Crystal & Symmetry & Functional & Energy of formation [eV per atom] \\
\hline
trigonal Cs3LiMn2Cl9 & P-3m1 & ML-r²SCAN+rVV10 & -2.00 \\
cubic Ca7MgTl8N8 & F-43m & ML-r²SCAN & -0.44 \\